Machine-learning estimates, not calculations

estimated r2SCAN+rVV10 gives trigonal lanthanum oxide (0001) with a hexagonal chromium aluminum carbide (0001) overlayer (remark: this method failed a lab check: work of separation) a work of separation (WoS) of 1.66 J/m2. estimated r2SCAN+rVV10 gives β-MoTe2(001) with a rhombohedral LiPb(01-12) overlayer a work of separation (WoS) of 0.55 J/m2. estimated r2SCAN+rVV10 predicts that orthorhombic germanium selenide (100) with a monoclinic Ba2Bi2O5(100) overlayer has a work of separation (WoS) of 0.54 J/m2. estimated r2SCAN+rVV10 gives trigonal magnesium iodide (0001) with a cubic scandium nitride (100) overlayer a work of separation (WoS) of 0.28 J/m2. estimated r2SCAN+rVV10 gives face-centered cubic silver(100) with a L21 Co2MnSn(100) overlayer a work of separation (WoS) of 3.23 J/m2. estimated r2SCAN+rVV10 gives rhombohedral lanthanum aluminate (01-12) with a tetragonal Hf3Ge(100) overlayer (remark: this method failed a lab check: work of separation) a work of separation (WoS) of 2.08 J/m2. estimated r2SCAN+rVV10 gives cubic aluminum arsenide (110) with a rhombohedral sodium bismuthate (0001) overlayer a work of separation (WoS) of 0.76 J/m2. estimated r2SCAN+rVV10 predicts that I4/mcm W5Si3(100) on Fm-3m ThGe(100) has a work of separation (WoS) of 2.29 J/m2. estimated r2SCAN+rVV10 predicts that tetragonal iron platinum (100) with a tetragonal Zr5Te4(100) overlayer has a work of separation (WoS) of 2.82 J/m2. estimated r2SCAN+rVV10 gives rocksaline MgMoN2(10-12) with a rhombohedral Ba2BiSbO6(01-12) overlayer a work of separation (WoS) of 0.89 J/m2. estimated r2SCAN+rVV10 gives I-4 Ti3Ge(101) on Pnma LaYO3(110) (remark: this method failed a lab check: work of separation) a work of separation (WoS) of 2.07 J/m2. estimated r2SCAN+rVV10 gives cubic TaIr3(100) with a L21 Co2MnAl(100) overlayer a work of separation (WoS) of 6.39 J/m2. estimated r2SCAN+rVV10 predicts that wurtzite copper(I) iodide (10-10) with a hexagonal AuSn(10-11) overlayer (remark: this method failed a lab check: work of separation) has a work of separation (WoS) of 0.64 J/m2. estimated r2SCAN+rVV10 predicts that silicon carbide (110) (F-43m) with a rhombohedral PdCoO2(0001) overlayer (remark: this method failed a lab check: work of separation) has a work of separation (WoS) of 4.74 J/m2. estimated r2SCAN+rVV10 predicts that cubic calcium sulfide (100) with a hexagonal tungsten carbide (10-10) overlayer (remark: this method failed a lab check: work of separation) has a work of separation (WoS) of 0.65 J/m2. estimated r2SCAN+rVV10 predicts that rhombohedral RbHoO2(10-11) with a rhombohedral arsenic(0001) overlayer (remark: this method failed a lab check: work of separation) has a work of separation (WoS) of 0.36 J/m2. estimated r2SCAN+rVV10 gives orthorhombic zinc orthostannate (001) [spinel (100)] with a C15 NdMg2(100) overlayer (remark: this method failed a lab check: work of separation) a work of separation (WoS) of 2.95 J/m2. estimated r2SCAN+rVV10 predicts that P4/nmm ThOTe(001) on P63/mmc MoSe2(0001) has a work of separation (WoS) of 0.29 J/m2. estimated r2SCAN+rVV10 predicts that tetragonal CsAgO(100) with a cubic SnF3(111) overlayer has a work of separation (WoS) of 1.1 J/m2. estimated r2SCAN+rVV10 predicts that P63/mmc Ti2AlN(0001) on P63/mmc Er(0001) has a work of separation (WoS) of 3.31 J/m2. estimated r2SCAN+rVV10 gives β-WP2(010) with a monoclinic Ta2Te3(20-1) overlayer a work of separation (WoS) of 0.33 J/m2. estimated r2SCAN+rVV10 gives orthorhombic scandium digermanide (021) with a cubic YPt3(110) overlayer a work of separation (WoS) of 3.83 J/m2. estimated r2SCAN+rVV10 predicts that B2 TbMg(100) with a trigonal platinum diselenide (0001) overlayer has a work of separation (WoS) of 2.77 J/m2. estimated r2SCAN+rVV10 predicts that ferroelectric orthorhombic hafnium oxide (100) with a cubic thorium mononitride (100) overlayer (remark: this method failed a lab check: work of separation) has a work of separation (WoS) of 2.46 J/m2.